Within ML-r2SCAN+rVV10 on a learned potential's paths, Ca diffusion via vacancies in calcium monotelluride [#225] (ion charge: 2, path: the easiest) is found to have a migration barrier of 1.63 eV.